Estimated by a model fitted to DFT

According to estimated HSE06, the first-neighbour pair formed by an empty Al lattice site and a vacant Al site in zinc-blende AlAs (remark: shallow levels aren't counted) has a transition level above valence band (-2/-3) of 1.59 eV. At the estimated HSE06 level, the 1NN complex of the Fe_i defect with the S-on-N substitution in c-BN shows a reaction energy gain for S_N(+1) + Fe_i(+2) → S_N–Fe_i(+3) of -1.85 eV. According to ML-estimated r2SCAN, Hf in interstitial configuration in the +2 charge state in wurtzite AlN has an energy barrier for diffusion (excluding formation) of 1.99 eV. According to ML-HSE06, a nearest-neighbor pair of interstitial Mn and substitutional N on the O sublattice in α-Al2O3 [R-3c] (remark: shallow levels aren't counted) has a thermodynamic charge transition level (0/-1) from the valence band of 6.35 eV. At the surrogate HSE06 level, the Sr_Ge substitutional defect immediately neighbouring a single Ga atom replacing Ge in rutile GeO2 (remark: shallow levels aren't counted) shows a -1/-2 level below the conduction band minimum of 2.15 eV. At the estimated HSE06 level, the Y_Si-Li_i pair in α-quartz SiO2 shows a complex binding energy for total charge 0 of 1.51 eV. At the surrogate r2SCAN level, Ta_i in the +2 charge state in ZnTe (zinc-blende) shows a rate-limiting migration barrier of 1.54 eV. According to ML-predicted HSE06, the As_O-V_O complex in fluorite CeO2 has a binding energy (positive if they attract) (As_O(+5) + v_O(+2) → As_O–v_O(+7)) of -0.59 eV. According to surrogate HSE, Be replacing Si next to vanadium replacing Si in 4H-SiC has a binding energy (neutral defects, energy released on pairing) of 1.45 eV. At the ML-estimated HSE06 level, a complex of beryllium replacing an indium atom and a vacancy on the indium site in crystalline InGaZnO4, with Ga and Zn ordered in rows (remark: shallow levels aren't counted) shows a ε(0/-1) − E_V of 1.26 eV. According to estimated r2SCAN, Cl atom at an interstitial site in the +1 charge state in MoS2 [P63/mmc] (bulk 2H) has a rate-limiting migration barrier of 0.75 eV. According to ML-estimated HSE06, the Al_Ga-Mo_Ga pair in beta-Ga2O3 [C2/m] has a stabilization energy of the pair in Al_Ga(0) + Mo_Ga(0) → Al_Ga–Mo_Ga(0) of -0.01 eV. At the ML-predicted r2SCAN level, interstitial Mn, q = +1 in bixbyite Sc2O3 shows a rate-limiting migration barrier of 1.36 eV. According to estimated HSE06, a complex of a Cu interstitial and a Na interstitial in 2H-WSe2 [P63/mmc] has a binding energy evaluated at mid-gap of -0.31 eV. At the surrogate HSE06 level, O-site Br with an adjacent O vacancy in the +3 charge state in HfSiO4 (zircon-type) shows a migration barrier of 3.22 eV. At the ML-HSE06 level, a complex of a C_Mg substitution and substitutional yttrium on the magnesium sublattice in MgO [Fm-3m] (remark: shallow levels aren't counted) shows a thermodynamic -1/-3 level above the valence band of 5.89 eV.